A fitted model's guesses for real and hypothetical materials (not simulated directly):

Calculations on K$_{3}$WO$_{4}$Cl (space group P4/nmm) with ML-r2SCAN meta-GGA yield an ε$_{s}$ of 6.03.